{"compound": "LiSiAlSnOx glass (Li:Si:Al:Sn = 56:24:14:6)", "method": "ML-r2SCAN+rVV10", "remark": "a learned potential made the glass", "gravimetric density [g/cm^3]": 2.87}
{"compound": "amorphous Mg94Nb6 oxide", "method": "ML-r2SCAN+rVV10", "remark": "a learned potential made the glass", "gravimetric density [g/cm^3]": 3.15}
{"compound": "GeInZnOx glass (Ge:In:Zn = 45:42:13)", "method": "ML-r2SCAN+rVV10", "remark": "a learned potential made the glass", "gravimetric density [g/cm^3]": 5.63}
{"compound": "ZnBaSiOx glass (Zn:Ba:Si = 63:19:18)", "method": "ML-r2SCAN+rVV10", "remark": "a learned potential made the glass", "gravimetric density [g/cm^3]": 4.94}
{"compound": "Si–Se–S glass (9 at.% Si, 11 at.% Se and 80 at.% S)", "method": "ML-r2SCAN+rVV10", "remark": "a learned potential made the glass", "gravimetric density [g/cm^3]": 2.22}
{"compound": "titanium hafnium tantalum oxide glass (Hf/(Ti+Hf+Ta) = 0.18, Ta/(Ti+Hf+Ta) = 0.06)", "method": "ML-r2SCAN+rVV10", "remark": "a learned potential made the glass", "gravimetric density [g/cm^3]": 5.32}
{"compound": "amorphous Mg62As22Ca16 oxide", "method": "ML-r2SCAN+rVV10", "remark": "a learned potential made the glass", "gravimetric density [g/cm^3]": 3.53}
{"compound": "amorphous Hf46Cu32Ta15Sr7 oxide", "method": "ML-r2SCAN+rVV10", "remark": "a learned potential made the glass", "gravimetric density [g/cm^3]": 8.07}
{"compound": "amorphous Si66Hf22Al12 oxide", "method": "ML-r2SCAN+rVV10", "remark": "a learned potential made the glass", "gravimetric density [g/cm^3]": 3.68}
{"compound": "glassy Co–Fe–Ta–Ga (51 at.% Co, 25 at.% Fe, 16 at.% Ta and 8 at.% Ga)", "method": "ML-DFT (r2SCAN)", "remark": "a learned potential made the glass", "gravimetric density [g/cm^3]": 10.46}
{"compound": "Ti–Zn–N glass (68 at.% Ti, 9 at.% Zn and 23 at.% N)", "method": "ML-DFT (r2SCAN)", "remark": "a learned potential made the glass", "gravimetric density [g/cm^3]": 4.95}
{"compound": "tantalum titanium oxide glass (Ti/(Ta+Ti) = 0.11)", "method": "ML-r2SCAN+rVV10", "remark": "a learned potential made the glass", "gravimetric density [g/cm^3]": 7.19}
{"compound": "In–Te glass (8 at.% In and 92 at.% Te)", "method": "ML-r2SCAN+rVV10", "remark": "a learned potential made the glass", "gravimetric density [g/cm^3]": 5.79}
{"compound": "Ag–Ga–Se glass (18 at.% Ag, 14 at.% Ga and 68 at.% Se)", "method": "ML-r2SCAN+rVV10", "remark": "a learned potential made the glass", "gravimetric density [g/cm^3]": 5.44}
{"compound": "aluminum zirconium boron oxide glass (Zr/(Al+Zr+B) = 0.06, B/(Al+Zr+B) = 0.05)", "method": "ML-r2SCAN+rVV10", "remark": "a learned potential made the glass", "gravimetric density [g/cm^3]": 3.30}
{"compound": "Ge–Sb–Te–S glass (19 at.% Ge, 29 at.% Sb, 33 at.% Te and 19 at.% S)", "method": "ML-r2SCAN+rVV10", "remark": "a learned potential made the glass", "gravimetric density [g/cm^3]": 5.22}